Machine-learning estimates, not calculations

wurtzite GaN (space group P6_3mc), defect pair of a hydrogen interstitial defect and a beryllium interstitial defect by estimated HSE06 hybrid DFT -> binding energy (positive if they attract) (Be_i(+2) + H_i(-1) → Be_i–H_i(+1)) 2.06 eV
monoclinic HfO2, defect pair of a nitrogen interstitial defect and a silicon atom occupying an oxygen lattice site by ML-HSE06 hybrid DFT -> binding energy (positive if they attract) (Si_O(-2) + N_i(-3) → Si_O–N_i(-5)) -0.71 eV
zircon-type HfO4Si, defect pair of a manganese atom occupying a hafnium lattice site and an indium atom occupying a hafnium lattice site by ML-HSE06 hybrid DFT -> binding energy (positive if they attract) (In_Hf(-1) + Mn_Hf(0) → In_Hf–Mn_Hf(-1)) 0.03 eV
corundum (Al2O3), defect pair of an oxygen interstitial and a selenium atom occupying an oxygen lattice site by ML-HSE06 hybrid DFT -> binding energy (positive if they attract) (Se_O(0) + O_i(0) → Se_O–O_i(0)) 0.74 eV
O4SiZr (space group I4_1/amd), defect pair of an yttrium atom occupying a zirconium lattice site and an arsenic atom occupying a zirconium lattice site by ML-HSE06 hybrid DFT -> binding energy (positive if they attract) (As_Zr(-3) + Y_Zr(-1) → As_Zr–Y_Zr(-4)) -0.79 eV
diamond cubic Si, defect pair of a manganese interstitial defect and a substitutional carbon atom by surrogate HSE06 hybrid DFT -> binding energy (positive if they attract) (Fermi level at the conduction band's bottom) 0.19 eV
sinoite (N2OSi2), defect pair of a sulfur atom occupying a nitrogen lattice site and a fluorine atom occupying an oxygen lattice site by surrogate HSE06 hybrid DFT -> binding energy (positive if they attract) (F_O(+1) + S_N(+1) → F_O–S_N(+2)) -0.48 eV
zinc-blende ZnSe (space group F-43m), N on Se's site next to interstitial Mn by ML-estimated HSE06 hybrid DFT -> binding energy (positive if they attract) (Fermi level at the valence band's top) 1.93 eV
zinc blende GeSi, defect pair of a scandium atom occupying a germanium lattice site and a phosphorus atom occupying a germanium lattice site, chemically ordered alloy by ML-estimated HSE06 hybrid DFT -> binding energy (positive if they attract) (P_Ge(+1) + Sc_Ge(-1) → P_Ge–Sc_Ge(0)) 0.46 eV
HfZrO4 (space group Pc), Na on Zr's site next to Zn on Zr's site, an ordered alloy by estimated HSE06 hybrid DFT -> binding energy (positive if they attract) (Na_Zr(-3) + Zn_Zr(-2) → Na_Zr–Zn_Zr(-5)) -0.67 eV
cubic CeO2, defect pair of a chromium interstitial defect and a scandium atom occupying a cerium lattice site by ML-predicted HSE06 hybrid DFT -> binding energy (positive if they attract) (Sc_Ce(-1) + Cr_i(+3) → Sc_Ce–Cr_i(+2)) 1.28 eV
cubic O3Y2, defect pair of a potassium interstitial defect and a zirconium atom occupying an yttrium lattice site by estimated HSE06 hybrid DFT -> binding energy (positive if they attract) (Zr_Y(0) + K_i(+1) → Zr_Y–K_i(+1)) 0.24 eV
beta-Ga2O3, defect pair of a silicon atom occupying a gallium lattice site and a barium atom occupying a gallium lattice site by estimated HSE06 hybrid DFT -> binding energy (positive if they attract) (Fermi level at mid-gap) 0.64 eV
alpha-quartz GeO2, defect pair of a sodium interstitial defect and a gallium atom occupying an oxygen lattice site by ML-predicted HSE06 hybrid DFT -> binding energy (positive if they attract) (Ga_O(0) + Na_i(+1) → Ga_O–Na_i(+1)) 0.61 eV
cubic In2O3, defect pair of an iron interstitial defect and a germanium atom occupying an indium lattice site by ML-predicted HSE06 hybrid DFT -> binding energy (positive if they attract) (Ge_In(+1) + Fe_i(+1) → Ge_In–Fe_i(+2)) -0.13 eV
alpha-quartz O2Si, defect pair of a copper interstitial defect and an antimony atom occupying a silicon lattice site by ML-estimated HSE06 hybrid DFT -> binding energy (positive if they attract) (Fermi level at the valence band's top) -1.88 eV